## tetragonal MgNb3Tl2 in P4/mmm
ML-r²SCAN results
Im ε_inter at ħω = 1.5 eV: 27

## ScZr7 in P-6m2
ML-r²SCAN results
Im ε_inter at ħω = 1.5 eV: 33